Machine-learning estimates, not calculations

[surrogate HSE06] Hf0.5Zr0.5O2 in hafnia's polar orthorhombic form, with Hf and Zr in alternate (001) planes, complex of W occupying one Zr site and a vacancy left by a missing Hf atom at nearest-neighbour separation: binding energy of the complex formed via W_Zr(-3) + v_Hf(-4) → W_Zr–v_Hf(-7) = -1.16 eV
[estimated HSE06] α-quartz SiO2, interstitial Li atom as a nearest neighbour of a single Ca atom replacing Si: neutral complex dissociation energy = 7.06 eV